These calculated values have been blurred a little, so none is exact

## 4H-SiC, complex of aluminum substituting for silicon and phosphorus replacing a silicon atom
approximate HSE06 results
equilibrium binding energy at the conduction band's bottom: 0.49 eV

## m-HfO2, one Nb atom in place of a host Hf atom as a nearest neighbour of an empty O lattice site
approximate HSE06 results
(-1/-2) level measured from the valence band maximum: 5.4 eV